## amorphous tantalum tungsten titanium oxide (W/(Ta+W+Ti) = 0.35, Ti/(Ta+W+Ti) = 0.15)
ML-r²SCAN results
remark: a learned potential made the glass
static dielectric constant: 16

## C$_{8}$H$_{13}$CdCl$_{2}$N$_{5}$O$_{4}$ [P$\bar{1}$, triclinic]
ML-r²SCAN+rVV10 results
formation energy: -0.5 eV per atom